Crystal & Space group & System & Method & Remark & Result \\
\hline
Sn-terminated CaSnO$_3$(010) with an AgMg(110) overlayer & - & - & ML-r2SCAN+rVV10 & this method failed a lab check & separation work 1.95 J/m^2 \\
InAs/ZnTe$_{0.875}$Se$_{0.125}$ interface, pseudomorphic on InAs(001) & - & - & ML-HSE06 with spin–orbit coupling & this method failed a lab check & VBO (InAs relative to ZnSe$_{0.125}$Te$_{0.875}$) 0.12 eV \\
GaAuPt$_2$ & P4/mmm & - & ML-DFT-r2SCAN & - & formation energy from the elements -0.37 eV per atom \\
Rh$_2$Ti$_3$ & P4/mmm & V$_{\mathrm{Ti}}^{×}$, titanium-rich environment & ML-DFT-r2SCAN & - & defect formation energy 1.73 eV \\
tungsten containing dissolved iodine at 600 kelvin & - & - & ML-DFT-r2SCAN & - & ΔG$_{seg}$ (bulk → GB) -2.36 eV \\
non-crystalline Ge$_{0.08}$As$_{0.14}$Se$_{0.78}$ & - & - & ML-r2SCAN+rVV10 & a learned potential made the glass & Young's modulus 12.9 GPa \\
NbV$_3$N$_4$ & Cmmm & (201) surface plane & an ML model of the study of adsorption in HSE06+D4 (starting from r2SCAN's structures) & - & ΔE$_{ads}$(H$_2$O) at the HSE06-D4 level -0.68 eV \\
TiScSb & P-62m & (0001) surface plane & ML-r2SCAN+rVV10 & - & surface formation energy 1.55 J/m^2 \\
SnCu$_5$Ni$_6$ & Cmmm & - & ML-DFT-r2SCAN & - & ω$_p$ 4.82 eV \\
OsY$_2$ & Pnma & (101) surface plane & ML-DFT-r2SCAN & - & surface formation energy 1.14 J/m^2 \\
Pt$_2$Au$_3$Fe$_4$ & C2/m & - & ML-DFT-r2SCAN & - & predicted band-gap energy 0.00 eV \\
Cu$_2$Se$_3$S & Pm & (11-1) surface plane & ML-DFT-r2SCAN & - & NH$_3$ adsorption energy (r2SCAN) -0.70 eV \\
Au$_2$RhPd$_2$Al$_4$ & P4/mcc & - & ML-DFT-r2SCAN & - & ω$_p$ 6.10 eV \\
Ag₃BeAl₂(100) surface & I422, No. 97 & - & ML-RPBE & - & C adsorption energy (RPBE) 3.14 eV \\
Ti$_2$MnAu$_2$O$_8$ & C2/m & - & ML-r2SCAN+U & without LO-TO splitting & top zone-centre optical mode 729 cm⁻¹ \\
Sr$_3$As$_2$ (tristrontium diarsenide) & Ia-3 & (111) surface plane & ML-r2SCAN+rVV10 & - & E$_{vac}$ − E$_{VBM}$ 3.04 eV \\
amorphous SiO$_2$/HfO$_2$ interface with 3.6×10¹⁴ neodymium atoms per cm² added as an oxide layer & - & - & ML-DFT-r2SCAN & a learned potential made the glass; this method failed a lab check; the HfO2 is largely crystalline & ΔV$_{th}$ -0.574 V \\
beta-zirconium nitride bromide & - & Se$_{\mathrm{Br}}$ & ML-r2SCAN+rVV10 with HSE06 band edges & further charges may be stable & trap level E$_t$ − E$_v$ (-/0) 0.55 eV \\
ZnPd$_3$Sc$_2$ & P-3m1 & - & ML-DFT-r2SCAN & - & predicted band-gap energy 0.00 eV \\
Al$_2$GaLi$_3$O$_6$ & C2/m & - & ML-DFT-r2SCAN & - & formation energy from the elements -2.72 eV per atom \\
Ca$_2$MgWO$_6$ (calcium magnesium tungstate) & C2 & temp. 300 K & ML-r2SCAN+U & - & κ$_{lat}$ without phonon-isotope scattering 4.4 W/(m K) \\
Ti2MnZn2Ru3Se4 & P1 & - & ML-DFT-r2SCAN & - & modulus of rigidity (G) 44.5 GPa \\
Pt$_2$ZnNb$_3$Zr$_2$ & Cm & - & ML-DFT-r2SCAN & - & bulk modulus 171 GPa \\
GaK4NaAl2NHS5 & P1 & - & ML-DFT-HSE06 & - & predicted band-gap energy 4.13 eV \\